Values estimated by a neural network.

Na4Si3Tl3O12Br (P-43n)
functional: ML-r²SCAN+rVV10
shear modulus: 19.0 GPa

orthorhombic Ag2SO4 (001)/hexagonal CdSe (10-10) stack
functional: ML-r²SCAN+rVV10 with HSE06 band edges
valence offset (film less substrate): -0.70 eV

NaCoSc2 (P4/mmm), neutral Co vacancy defect, Co-rich
functional: ML-DFT (r2SCAN)
formation energy: 0.95 eV

Nb3Au2/O-terminated diamond (110) metal-semiconductor junction
functional: ML-DFT (r2SCAN)
interface energy: -2.80 J/m²

MgAl2Se4 (I-4)
functional: ML-r²SCAN+rVV10
formation energy: -1.15 eV per atom

Si18.1Hf8.1P6.1O67.7 glass
functional: ML-r²SCAN+rVV10
remark: a learned potential made the glass
density: 3.68 g/cm³

Sc2GaO4 (C2/m), migration of the O interstitial, ion charge: 1, path: the easiest
functional: ML-HSE06 on a learned potential's paths
migration barrier: 1.04 eV

Na (110) deposited on orthorhombic perovskite-type YAlO3 (010)
functional: ML-r²SCAN+rVV10 with HSE06 band edges
electron barrier: 3.02 eV

BaLaAuTeSe2 (Cmcm), substitutional Tm impurity at the Au site
functional: ML-hybrid DFT (HSE06)
remark: further charges may be stable; 4f levels left out
transition level above valence band (+1/0): 1.56 eV

Zn6SbIO12 (R-3)
functional: ML-r²SCAN+rVV10
hole mass: 3.6 m_e

Sr4Ni3C5 (001) surface (C2/m)
functional: ML-DFT (r2SCAN)
work function: 2.04 eV

Th3Sb3As (11-20) surface (R3c)
functional: ML-r²SCAN+rVV10
ionization energy: 4.52 eV

ordered MgS0.5Se0.5 (R3), temperature: 300
functional: ML-r²SCAN+rVV10
mean lattice thermal conductivity with one isotope of each element at 300 K by the Boltzmann equation in r2SCAN: 10.9 W/(m K)

Ta2AlC/InAlP2 (001) metal-semiconductor junction
functional: ML-DFT (r2SCAN)
interface energy: 0.55 J/m²

1L-α-In2Se3 (octahedral In down) in contact with Cu (111)
functional: ML-r²SCAN+rVV10
unrelaxed work of separation: 1.25 J/m²

CaPd5 (P6/mmm), Ca and Pd on each other's sites, charge: 0
functional: ML-DFT (r2SCAN)
energy to exchange two nearby atoms: 2.14 eV

CoZnGa2 (P4_2/mnm)
functional: ML-DFT (r2SCAN)
plasma frequency: 2.69 eV

BaY2PtO5 (P4/mbm)
functional: ML-DFT (r2SCAN)
remark: without LO-TO splitting
highest zone-center phonon: 744 cm⁻¹

Mg3NbO5 (C2/m), Nb vacancy (Vac_{Nb}) diffusion, ion charge: 3, path: the easiest
functional: ML-HSE06 on a learned potential's paths
migration barrier: 2.29 eV

Ga25.6La14.4O60 glass
functional: ML-r²SCAN with HSE06's shift
remark: a learned potential made the glass; this method failed a lab check
estimated Tauc gap: 4.42 eV

Al4SbRuSO12 (010) surface (P-1)
functional: ML-DFT (r2SCAN)
surface energy: 0.92 J/m²

F-doped hcp-Co at 900 K
functional: ML-DFT (r2SCAN)
free energy of segregation to grain boundaries: -1.09 eV

MgLa3N4 (Pm-3m)
functional: ML-hybrid DFT (HSE06)
estimated band gap: 0.00 eV

Si33.5Al3.1Y2.8O30.3N30.3 glass
functional: ML-r²SCAN+rVV10
remark: a learned potential made the glass
Young's modulus: 159 GPa

monoclinic NiPS3 (001) covered by monoclinic PbTi3O7 (001)
functional: ML-r²SCAN+rVV10
remark: this method failed a lab check
work of separation: 0.32 J/m²

cubic CdTe (110)/cubic SiGe (110) stack
functional: ML-r²SCAN+rVV10 with HSE06 band edges
valence offset (film less substrate): -0.93 eV

LiFeGeO4 (Pc)
functional: ML-r²SCAN+U+rVV10
electron effective mass: 27.4 electron masses

SiB0.27C1.054N0.378 glass (2.181 g/cm3)
functional: ML-r²SCAN+rVV10
remark: a learned potential made the glass
Young's modulus: 167 GPa

Li6MgAl9Tc3O22 (P2_1)
functional: ML-DFT (r2SCAN)
electronic permittivity: 3.83

Cs3Ba2UTe6 (C2/m)
functional: ML-r²SCAN+rVV10
shear modulus: 10.5 GPa

Ti4InSi4 (C2/m)
functional: ML-DFT (r2SCAN)
shear modulus: 82 GPa

LaGa0.75Sc0.25O3/SrSnO3 (substrate: LaAlO3(001))
functional: an ML model of a dielectric-dependent hybrid + spin-orbit coupling
remark: this method failed a lab check
hole barrier from the first layer into the second: 0.70 eV